Machine-learning estimates, not calculations

ML-estimated HSE06 predicts that the Lu_Hf-Ta_Hf pair in o-HfO2 in Pca21 (remark: shallow levels aren't counted) has a transition level for +1/0 relative to the VBM of 0.42 eV.
estimated HSE06 gives the Lu_Ga-S_O pair in monoclinic Ga2O3 (remark: shallow levels aren't counted) a ε(+5/+4) referenced to the valence band edge of 0.46 eV.